Within ML-r2SCAN, a-ZrO2 covered by Ir3Sc (remark: a learned potential made the glass; this method failed a lab check) is found to have a Φm,eff of 4.23 eV.
Within ML-r2SCAN, a-HfSiO4 covered by crystalline W3HfN4 (remark: a learned potential made the glass; this method failed a lab check) is found to have a Φm,eff of 4.80 eV.
V3Ba on amorphous HfO2 was studied in ML-r2SCAN (remark: a learned potential made the glass; this method failed a lab check), where its Φm,eff equals 3.31 eV.
CdSr on amorphous HfO2 was studied in ML-r2SCAN (remark: a learned potential made the glass; this method failed a lab check), where its Φm,eff equals 3.25 eV.
Within ML-r2SCAN, a-ZrO2 covered by crystalline Mo3WC4, with 4.5 O/nm² at the interface (remark: a learned potential made the glass; this method failed a lab check) is found to have a Φm,eff of 4.27 eV.
a-Al2O3 covered by AlTl was studied in ML-r2SCAN (remark: a learned potential made the glass; this method failed a lab check), where its Φm,eff equals 3.64 eV.
Co3Nb on amorphous Al2O3 was studied in ML-r2SCAN (remark: a learned potential made the glass; this method failed a lab check), where its Φm,eff equals 4.19 eV.
Sr3Hf on amorphous Al2O3 with 2 O/nm² between them was studied in ML-r2SCAN (remark: a learned potential made the glass; this method failed a lab check), where its Φm,eff equals 3.20 eV.